Estimates, from a fitted model

For each compound: ML-estimated lattice constant c [Å]; ML-estimated volume modulus [gigapascals]; ML-estimated thermal conductivity k [W/m·K]
PrFeP₃ (I4mm, No. 107), 8.02 112 3.3
Y₀.₈₈N₀.₁₂ (I4/mmm, No. 139), 8.61 53 3.5
NiTe₂O₆ (P4₂/mnm, No. 136), 12.87 88 4.4
TbScIn (I4/mmm, No. 139), 9.28 64 7.8
GdAuAl (P6̄2m, No. 189), 4.583 92 11
Ca₀.₂Ce₀.₈ (P6₃/mmc, No. 194), 9.22 19.0 9
SmBi₂O₄F (P4/mmm, No. 123), 8.63 88 1.5
Cs0.8Li0.2Ru4O8 (I4/m), 6.80 140 3.4
CaSi₂N₂S₂ (R3c, No. 161), 9.57 72 5.4
Rb₆CoS₄ (P6₃mc, No. 186), 8.79 21.9 0.9
Zr10RuAl3 (P63/mmc), 7.18 104 6.0
Ho3Ni18PS16 (I4/mmm), 7.46 125 7.4
Sc5InNi2 (I4/mcm), 7.62 80 4.5
RbTl₀.₄As₁.₆Ru₂ (I4/mmm, No. 139), 13.90 44.5 8
Hf₀.₅Zr₀.₅ (P6₃/mmc, No. 194), 6.04 100 24
RbMoOVO₄Cl (P4/nmm, No. 129), 7.77 24.0 1.8